formula	space group	case	functional	remark	result
SrMg2(PO4)2	P-3	-	ML-r2SCAN meta-GGA	-	average LTC at 300 K excluding isotope scattering, from r2SCAN Boltzmann transport calculations 1.92 W/(m K)
Lu6Cu2PbO11	P312	-	ML-r2SCAN meta-GGA	-	estimated band gap 2.16 eV
Rb5Ag4P3	P31m	-	an ML model of an optimally tuned hybrid with spin-orbit coupling	-	estimated band gap 2.02 eV
C20H10CoN12	P-1	-	ML-r2SCAN meta-GGA	without LO-TO splitting	highest optical phonon frequency at Γ 3295 cm-1
Se	P6_3/mmc	Si as a dilute alloying solute	ML-r2SCAN+rVV10	-	solution energy relative to the elemental solute -0.27 eV
AgCd2YS4	Pmn2_1	pair of Ag_Cd and Cd_Ag antisite defects, charge: 0	ML-r2SCAN meta-GGA	-	energy cost of swapping two nearby atoms 0.25 eV
InGa3Sb2As2	C2	-	ML-r2SCAN+rVV10	-	estimated band gap 0.36 eV
Ga2AlP3(116)	I-4m2	from the bulk band edges	ML-HSE06 hybrid DFT	-	ionization energy 5.89 eV